Task: estimate the ML-r2SCAN meta-GGA result for Fe12 Mn2 Ni2 P11 Pr2 Y2 (R3m).
Answer: shear modulus 74 GPa

Q: What does ML-r2SCAN+rVV10 give for Ge2 Na3 Pa1 Se6 (C2/m) (remark: without LO-TO splitting)?
A: The highest phonon wavenumber at q = 0 (without LO–TO splitting) is 227 cm-1.

Task: estimate the ML model of a dielectric-dependent hybrid + SOC result for the β-Al₀.₅In₀.₂₅Ga₁.₂₅O₃–β-AlIn₀.₂₅Ga₀.₇₅O₃ heterointerface on β-Al₀.₂₅In₀.₂₅Ga₁.₅O₃(2̄01) (remark: this method failed a lab check).
Answer: band offset VBM(β-Al₀.₅In₀.₂₅Ga₁.₂₅O₃) − VBM(β-AlIn₀.₂₅Ga₀.₇₅O₃) 0.2 eV

Q: What does ML-r2SCAN meta-GGA give for CeNdO3H (P3)?
A: The effective mass of a hole (m*_h) is 6 m_e.

Q: What does ML-r2SCAN+rVV10 give for Al4Si3Ge4Se7 (P-1)?
A: The bulk modulus is 38 GPa.

Task: estimate the ML-HSE06 on a learned potential's paths result for zinc diffusing interstitially in Hg2 S4 Se1 Zn3 (I4̄m2) (ion charge: 2, path: the easiest).
Answer: migration barrier 0.6 eV

Q: What does ML-PBEsol + SOC give for Hf3 W1 (Fm3̄m)?
A: The room-temperature resistivity is 46 μΩ-cm.

Q: What does ML-HSE06 hybrid DFT give for calcium orthosilicate (I4/mmm)?
A: The electronic dielectric constant is 3.4.

Task: estimate the ML-r2SCAN+rVV10 result for Br1 Cl5 Rb2 Tc1 (I4mm).
Answer: conduction-band effective mass 3 m_e

Q: What does ML-r2SCAN meta-GGA give for AlSi2ON3 (R-3m)?
A: The static relative permittivity is 8.

Q: What does ML-r2SCAN meta-GGA give for Ni₀.₄₇Ti₀.₂₅Y₀.₂P₀.₀₈ amorphous alloy (remark: a learned potential made the glass)?
A: The formation energy E_f is -0.4 eV per atom.

Q: What does ML-r2SCAN+rVV10 give for a-Mg₀.₄Hf₀.₃₈La₀.₂₂O₁.₄₉ (remark: a learned potential made the glass)?
A: The formation energy E_f is -3.5 eV per atom.

Task: estimate the ML-r2SCAN meta-GGA result for the (100) surface of SmNd2Zn (Cmm2).
Answer: surface formation energy 1.0 J/m^2

Q: What does ML-r2SCAN meta-GGA give for a neutral vacancy on the phosphorus sublattice in Ge10 Mg3 P18 Ra1 (Imm2) (μ_P at the P-rich limit)?
A: The formation energy is 1.1 eV.

Task: estimate the ML-r2SCAN+rVV10 result for Al1 Cu1 Si1 Te4 (I4̄).
Answer: conduction-band effective mass 0.5 m_e

Q: What does ML-r2SCAN meta-GGA give for a (201) slab of Al13 Si2 (P1̄)?
A: The work function Φ is 4.1 eV.